Properties predicted by machine learning for real and hypothetical materials (not simulated directly)

Formula, Space group, Theory, Estimated band-gap energy [eV]
SnSi2N4, Fd-3m, ML-HSE06, 3.7
Cu₅ScS₄, Immm, ML-DD-RSH-CAM with spin-orbit coupling, 1.6